About these data: all values are estimated by a machine-learned model of the named method and are neither calculated nor measured. Some random noise has been added.

According to surrogate HSE06, the neutral-pair binding energy (positive when the pair is more stable than its separate neutral parts) for one La atom in place of a host Ge atom as a nearest neighbour of Y occupying one Ge site in Ge (Fd-3m) equals 2.61 eV.
System: the defect in Ge made by adding an extra Pt atom between lattice sites to a vacancy decorated with four In on adjacent substitutional sites (remark: all defects neutral); functional: surrogate HSE06; interstitial-to-cluster binding energy: about 1.70 eV.
For an extra Sc atom between lattice sites at the interface between VRh3 and SiGe(001) (remark: an idealized interface), the surrogate r2SCAN interfacial segregation energy (energy at the preferred interface site, taking the semiconductor interior as zero) is -3.6 eV.
We consider the 1NN complex of Bi occupying one Si site with one Fe atom in place of a host Ge atom in SiGe (F-43m) (remark: all defects neutral), for which the surrogate HSE06 pair binding energy is 1.9 eV.
The surrogate r2SCAN data give the segregation energy (best interface site versus semiconductor bulk, negative values favour pile-up) for Pd at an interstitial site in the interfacial region of amorphous Hf0.6Mg0.4O1.6/Si(001) (remark: an idealized interface; a learned potential made the glass) as -0.1 eV.
